Estimates, from a fitted model

Slide 4: copper tantalum nickel oxide (Cu$_3$Ta$_2$NiO$_9$) (space group #164) at a glance
ML-estimated lattice constant a: 6.82 Å
Slide 4: gallium titanium oxide (GaTiO$_3$) at a glance
ML-estimated bandgap: 1.6 eV
Slide 4: CaF6O16V at a glance
ML-estimated bandgap: 2.4 eV
Slide 4: barium nitride (Ba$_3$N$_2$) at a glance
ML-estimated bandgap: 1.4 eV
Slide 4: HfNBr$_{0.96}$Cl$_{0.04}$ (#166) at a glance
ML-estimated bandgap: 3.0 eV
Slide 4: EuCuSn at a glance
ML-estimated compression modulus: 47 GPa
Slide 4: aluminum thallium sulfide (AlTl$_5$S$_4$) (#11) at a glance
ML-estimated bandgap: 1.1 eV
Slide 4: EuTi0.98Nb0.02O3 at a glance
ML-estimated elastic constant C44: 107 GPa
Slide 4: Sr2YSbO6 (space group Fm-3m) at a glance
ML-estimated lattice constant a: 7.08 Å
Slide 4: hafnium zirconium nitride (Hf$_{0.4}$Zr$_{0.6}$N$_{0.94}$) at a glance
ML-estimated Young's modulus: 381 GPa
Slide 4: CaNi$_2$As$_{1.93}$Sb$_{0.07}$ at a glance
ML-estimated compression modulus: 80 GPa
Slide 4: Pd2 Pr1 Sb2 at a glance
ML-estimated Debye temperature: 205 K
Slide 4: PIO5 at a glance
ML-estimated thermal conductivity k: 2.22 W/(m K)
Slide 4: Al1 O3 Ti1 at a glance
ML-estimated bandgap: 1.4 eV
Slide 4: europium magnesium arsenide (EuMg$_2$As$_2$) at a glance
ML-estimated bandgap: 1.4 eV
Slide 4: Ge1 Te4 Zn2 at a glance
ML-estimated bandgap: 0.70 eV